Values estimated by a neural network for known or invented materials.

| compound | symmetry | functional | hole effective mass m_p* [m_e] |
|---|---|---|---|
| CdCu2(PO4)2 | P-1 | ML-DFT-r2SCAN | 6.2 |
| Cs3KRu2O8 | P-3m1, trigonal | ML-DFT-r2SCAN | 25.4 |
| K2Pb2Ti2S7 | P-3, trigonal | ML-DFT-r2SCAN | 1.52 |
| Pa2OI8 | Immm | ML-r2SCAN+rVV10 | 1.56 |
| Be2FeVO6 | P1, triclinic | ML-r2SCAN+U | 4.2 |
| stillwellite-type SrBAsO5 | - | ML-DFT-r2SCAN | 2.02 |
| Si2TeS2 | R-3 | ML-r2SCAN+rVV10 | 1.74 |
| KCoHP3O10 | C2, monoclinic | ML-r2SCAN+U | 6.4 |